All results below come from a machine-learned surrogate that estimates what the named method would give; none is a calculation or measurement. Some random noise has been added.

Next is the B2Al2V complex in germanium, where ML-predicted HSE06 puts the overall cluster binding energy (all species neutral, positive when more stable than the fully separated parts) at about 0.52 eV.
[ML-predicted r2SCAN] The energy of segregation (dopant at the optimal interface site minus dopant in the semiconductor) for P substituting for Si where HfGa3 meets Si(110) (remark: an idealized interface) is -0.7 eV.
With ML-predicted r2SCAN+rVV10, the relaxed separation energy per unit area for Na(110) on ZrO2(111) (baddeleyite structure) with 1.1e15 atoms/cm² of N trapped beneath the film (remark: this method failed a lab check: a work of adhesion's change between two substrates) is about 0.7 J/m².
The table lists the ML-predicted r2SCAN relaxed work of adhesion for the interface between Fe(110) and β-NaFeO2-type MgSiN2(100) containing a sheet density of 9.4e14 H atoms per cm² (remark: not checked against measurements) as 1.65 J/m².
In ML-predicted HSE06, the complex binding energy (sum of the two neutral formation energies minus that of the neutral pair) associated with the S vacancy directly beside the Ag_i defect in zinc-blende ZnS is about 2.5 eV.
For germanium containing one N atom in an interstitial position attached to a complex of one vacancy and four Se on adjoining lattice sites (remark: all defects neutral), ML-predicted HSE06 gives the stepwise interstitial binding energy as 0.9 eV.
Based on ML-predicted HSE06, the pairing energy (isolated neutral defects minus neutral pair, positive if bound) for the nearest-neighbour configuration of an interstitial Hf atom and substitutional Pt on the Ge site in SiGe (F-43m) is estimated at about 1.9 eV.
System: an interface holding 3.9 atoms/nm² of O between Rh(001) and ZrO2(100) (polar orthorhombic hafnia structure) (remark: not checked against measurements); functional: ML-predicted r2SCAN; film-substrate work of separation (including relaxation, with the impurity remaining on the surface where it is more stable): 1.33 J/m2.
Checked the ML-predicted r2SCAN best-site segregation energy for Ag at an interstitial site sitting between the W film and the Ge(111) surface (remark: an idealized interface) and got about -1.5 eV.
With ML-predicted r2SCAN, the relaxed adhesion energy (work per area to split the interface, minimized over which surface keeps the impurity) for the Fe(110)-on-rock salt-type HfC(001) interface carrying Si at 0.38 monolayer coverage (remark: not checked against measurements) is about 2.8 J/m².
